| Formula | Method | Remark | Result |
|---|---|---|---|
| GaAs1−xPx (x = 0.125)/Al0.375Ga0.625As0.875P0.125 heterojunction on a (110) Al0.6875Ga0.3125P substrate | ML-HSE06 + spin-orbit coupling | this method failed a lab check | conduction band offset Ec(Al0.375Ga0.625As0.875P0.125) − Ec(GaAs0.875P0.125) -0.14 eV |
| InxAl1−xAs (x = 0.625)/GaP1−xSbx (x = 0.3125) heterojunction on a (001) InP substrate | ML-HSE06 + spin-orbit coupling | this method failed a lab check | conduction band offset Ec(GaP0.6875Sb0.3125) − Ec(In0.625Al0.375As) 0.21 eV |
| GaN/MgxZn1−xO (x = 0.25) heterojunction on a (10−10) GaN substrate | ML-HSE06 + spin-orbit coupling | this method failed a lab check | conduction band offset Ec(Mg0.25Zn0.75O) − Ec(GaN) -0.05 eV |
| MgS/InxAl1−xAs (x = 0.3125) heterojunction on a (001) GaAs substrate | ML-HSE06 + spin-orbit coupling | this method failed a lab check | conduction band offset Ec(In0.3125Al0.6875As) − Ec(MgS) -0.20 eV |
| GaSb/InxAl1−xSb (x = 0.375) heterojunction on a (001) GaSb substrate | ML-HSE06 + spin-orbit coupling | this method failed a lab check | conduction band offset Ec(In0.375Al0.625Sb) − Ec(GaSb) 0.43 eV |
| Ge/Si1−xGex (x = 0.21875) heterojunction on a (001) Si0.03Ge0.97 substrate | ML-HSE06 + spin-orbit coupling | this method failed a lab check | conduction band offset Ec(Si0.78125Ge0.21875) − Ec(Ge) -0.60 eV |
| AlxGa1−xAs (x = 0.4375)/ZnxMg1−xSe (x = 0.5625) heterojunction on a (001) InP substrate | ML-HSE06 + spin-orbit coupling | this method failed a lab check | conduction band offset Ec(Zn0.5625Mg0.4375Se) − Ec(Al0.4375Ga0.5625As) 0.02 eV |
| AlxGa1−xAs (x = 0.5)/CdxHg1−xS (x = 0.875) heterojunction on a (110) AlP0.8125Sb0.1875 substrate | ML-HSE06 + spin-orbit coupling | this method failed a lab check | conduction band offset Ec(Cd0.875Hg0.125S) − Ec(Al0.5Ga0.5As) -1.05 eV |
| InP1−xSbx (x = 0.4375)/GaAs1−xSbx (x = 0.4375) heterojunction on a (001) In0.75Al0.25As substrate | ML-HSE06 + spin-orbit coupling | this method failed a lab check | conduction band offset Ec(GaAs0.5625Sb0.4375) − Ec(InP0.5625Sb0.4375) 0.01 eV |
| In0.8125Al0.1875As0.75P0.25/InxGa1−xP (x = 0.5) heterojunction on a (001) InP substrate | ML-HSE06 + spin-orbit coupling | this method failed a lab check | conduction band offset Ec(In0.5Ga0.5P) − Ec(In0.8125Al0.1875As0.75P0.25) 0.29 eV |
| InxGa1−xSb (x = 0.4375)/Al0.375Ga0.625As0.625P0.375 heterojunction on a (001) In0.125Al0.875Sb substrate | ML-HSE06 + spin-orbit coupling | this method failed a lab check | conduction band offset Ec(Al0.375Ga0.625As0.625P0.375) − Ec(In0.4375Ga0.5625Sb) -0.26 eV |
| InAs1−xPx (x = 0.125)/GaSb heterojunction on a (001) GaAs substrate | ML-HSE06 + spin-orbit coupling | this method failed a lab check | conduction band offset Ec(GaSb) − Ec(InAs0.875P0.125) 0.71 eV |
| In0.3125Ga0.6875As0.25Sb0.75/InxGa1−xP (x = 0.6875) heterojunction on a (001) InAs substrate | ML-HSE06 + spin-orbit coupling | this method failed a lab check | conduction band offset Ec(In0.6875Ga0.3125P) − Ec(In0.3125Ga0.6875As0.25Sb0.75) -0.09 eV |
| In0.0625Al0.25Ga0.6875As/CdS0.5Se0.4375Te0.0625 heterojunction on a (001) InAs substrate | ML-HSE06 + spin-orbit coupling | this method failed a lab check | conduction band offset Ec(CdS0.5Se0.4375Te0.0625) − Ec(In0.0625Al0.25Ga0.6875As) -0.15 eV |
| In0.0625Al0.0625Ga0.875Sb/InxAl1−xAs (x = 0.5) heterojunction on a (001) InP substrate | ML-HSE06 + spin-orbit coupling | this method failed a lab check | conduction band offset Ec(In0.5Al0.5As) − Ec(In0.0625Al0.0625Ga0.875Sb) -0.34 eV |
| GaP/GaAs0.8125P0.0625Sb0.125 heterojunction on a (110) GaAs substrate | ML-HSE06 + spin-orbit coupling | this method failed a lab check | conduction band offset Ec(GaAs0.8125P0.0625Sb0.125) − Ec(GaP) -0.07 eV |
| In0.125Ga0.875As0.625Sb0.375/InxGa1−xAs (x = 0.5) heterojunction on a (001) In0.375Al0.625As substrate | ML-HSE06 + spin-orbit coupling | this method failed a lab check | conduction band offset Ec(In0.5Ga0.5As) − Ec(In0.125Ga0.875As0.625Sb0.375) -0.31 eV |
| GaAs1−xSbx (x = 0.5)/Hg0.375Cd0.625S0.0625Se0.9375 heterojunction on a (001) In0.1875Al0.8125As substrate | ML-HSE06 + spin-orbit coupling | this method failed a lab check | conduction band offset Ec(Hg0.375Cd0.625S0.0625Se0.9375) − Ec(GaAs0.5Sb0.5) -1.02 eV |
| In0.75Ga0.25As0.5Sb0.5/AlAs1−xSbx (x = 0.8125) heterojunction on a (001) InAs substrate | ML-HSE06 + spin-orbit coupling | this method failed a lab check | conduction band offset Ec(AlAs0.1875Sb0.8125) − Ec(In0.75Ga0.25As0.5Sb0.5) 0.97 eV |
| In0.625Ga0.375As0.5P0.5/AlAs1−xSbx (x = 0.5625) heterojunction on a (001) InP substrate | ML-HSE06 + spin-orbit coupling | this method failed a lab check | conduction band offset Ec(AlAs0.4375Sb0.5625) − Ec(In0.625Ga0.375As0.5P0.5) 0.73 eV |
| Si0.46875Ge0.53125/Si0.5Ge0.5 on Si0.25Ge0.75(001) | ML-HSE06 + spin-orbit coupling | this method failed a lab check | conduction band offset Ec(Si0.5Ge0.5) − Ec(Si0.46875Ge0.53125) -0.03 eV |
| AlAs/GaP1−xSbx (x = 0.375) heterojunction on a (001) Si0.25Ge0.75 substrate | ML-HSE06 + spin-orbit coupling | this method failed a lab check | conduction band offset Ec(GaP0.625Sb0.375) − Ec(AlAs) 0.30 eV |
| ZnxCd1−xSe (x = 0.1875)/InxGa1−xAs (x = 0.3125) heterojunction on a (001) InP substrate | ML-HSE06 + spin-orbit coupling | this method failed a lab check | conduction band offset Ec(In0.3125Ga0.6875As) − Ec(Zn0.1875Cd0.8125Se) -0.03 eV |
| AlxGa1−xSb (x = 0.875)/In0.25Al0.75As0.375Sb0.625 heterojunction on a (110) InP substrate | ML-HSE06 + spin-orbit coupling | this method failed a lab check | conduction band offset Ec(In0.25Al0.75As0.375Sb0.625) − Ec(Al0.875Ga0.125Sb) 0.11 eV |